Pd4In3Ca10 (Cmmm)
functional: ML-r²SCAN
product of resistivity and mean free path: 31.2 ×10⁻¹⁶ Ω m²

LS2 (P2_1/c), 300 K
functional: ML-r²SCAN
median relaxation time of heat-carrying phonons: 11.9 ps

Zn2WTi2 (P4/mbm)
functional: ML-r²SCAN
imaginary part of the dielectric constant due to interband transitions at 1.5 eV: 22.0

Na3Tl4FeNi6F22 (P-1)
functional: ML-r2SCAN+U
energy separation to the next conduction band of the same spin: 0.04 eV

Tl2NaRbCl8 (I-4)
functional: ML-r2SCAN+rVV10
effective mass of electrons in the (001) plane: 0.66 mₑ

Ca4GeSnP2 (Amm2)
functional: ML-r2SCAN+rVV10
imaginary part of the dielectric constant due to interband transitions at 1.25 eV: 4.95

Sc3LiBr8 (R-3m)
functional: ML-r2SCAN+rVV10
imaginary part of the dielectric constant due to interband transitions at 0.75 eV: 0.84

Hf9B2OsO23 (Pnma)
functional: ML-r2SCAN shifted to the HSE06 gap
Vd: 33.1

PuBe2CsF8 (R32)
functional: ML-r2SCAN shifted to the HSE06 gap
photon energy hν at the 1 per micron onset of direct absorption: 5.76 eV

Co27Ga6BeTa2 (Pmmm)
functional: ML-r²SCAN
highest plasma frequency ωp in any direction: 3.59 eV

ZrPbBa2O6 (Fm-3m)
functional: ML-r2SCAN shifted to the HSE06 gap
estimated absorption threshold measured from the band-gap energy: 0.470 eV

SnCrZnSe3S (P4_1)
functional: ML-r2SCAN+rVV10
spontaneous magnetization: 0.236 T